# Neural-network predictions for real and hypothetical materials

crystal	symmetry	theory	bare plasma frequency ωpl [eV]
orthorhombic Ti-Al-Fe-Ag compound TiAl3Fe2Ag2	Pmmn, No. 59	ML-r²SCAN	2.78